Neural-network predictions for known or invented materials (not simulated directly)

Task: estimate the ML-HSE06 result for Ba3MoO12V2Yb (No. 14).
Answer: high-frequency dielectric constant ε_∞ 3.89

Task: estimate the ML-r2SCAN result for an amorphous SiO2–HfO2 dielectric stack incorporating a layer of Sm–Po–O with cation fractions of 75% Sm and 25% Po (remark: a learned potential made the glass; this method failed a lab check; the HfO2 is largely crystalline).
Answer: threshold voltage shift -0.734 V

Q: What does an ML model of the study of adsorption in HSE06 (starting from r2SCAN's structures) give for the (1 0 1) surface of Er2Ge5Rh3 (No. 72)?
A: The adsorption energy E_ads of H at the HSE06 level is -0.33 eV.

Task: estimate the ML-r2SCAN+rVV10 result for EuHo2S4 (No. 62).
Answer: hole effective mass m_h* 21.7 m_0